According to ML-r2SCAN with HSE06 band edges, ZrRu on ZnO(10-10) (remark: this method failed a lab check) has an electron barrier of -0.2 eV.